1. GaP0.0625As0.9375/AlAs heterojunction (substrate: AlAs0.45P0.55(110)): ML-HSE06+SOC (remark: this method failed a lab check) VBM of GaAs0.9375P0.0625 relative to AlAs 0.57 eV
2. GaSb/Ge heterojunction (substrate: Al0.75Ga0.25Sb(001)): ML-HSE06+SOC (remark: this method failed a lab check) VBM of GaSb relative to Ge -0.25 eV